Surrogate-model predictions for real and hypothetical materials:

Crystal; Space group; Functional; Theoretical maximum power conversion efficiency of a 0.5 μm thick solar cell from direct absorption [%]
C10H15N3O5; P21; ML-r²SCAN+rVV10 shifted to the HSE06 gap; 0.0
monoclinic cesium hexabromobismuthate(III); C2/c; ML-r²SCAN+rVV10 shifted to the HSE06 gap; 0.0
AgGaO2; R-3m; ML-r²SCAN shifted to the HSE06 gap; 0.0
orthorhombic C20H22Cl4O6Mo2; P212121; ML-r²SCAN+rVV10 shifted to the HSE06 gap; 1.2
monoclinic Sb2H6OCuSe; P21/c; ML-r²SCAN+rVV10 shifted to the HSE06 gap; 11.6
trigonal LiSnSbTe3; P3m1; ML-r²SCAN shifted to the HSE06 gap+SOC; 14.0
trigonal KNaBaO2 (potassium sodium barium oxide); P-3m1; ML-r²SCAN+rVV10 shifted to the HSE06 gap; 0.1
triclinic Ni3SnO5 (nickel tin oxide); P-1; ML-r²SCAN+U shifted to the HSE06 gap; 0.7
monoclinic CoInTaO5 (cobalt indium tantalum oxide); C2/c; ML-r²SCAN shifted to the HSE06 gap; 0.6
trigonal RaY2Fe3P2O13; P-3m1; ML-r²SCAN+U shifted to the HSE06 gap; 1.2
K3MgAg2Se2F15; P312; ML-r²SCAN shifted to the HSE06 gap; 0.0
tetragonal SrAgInF6 (strontium silver indium fluoride); P42nm; ML-r²SCAN shifted to the HSE06 gap; 0.0
triclinic C10H16Mg4N2O10; P-1; ML-r²SCAN+rVV10 shifted to the HSE06 gap; 0.0
Be16Si3GeN16; P4/mbm; ML-r²SCAN shifted to the HSE06 gap; 0.0
SnGa2Br4At4; C2/m; ML-r²SCAN+U+rVV10 shifted to the HSE06 gap; 6.3
Mg5ZnN4; Pmmn; ML-r²SCAN shifted to the HSE06 gap; 17.0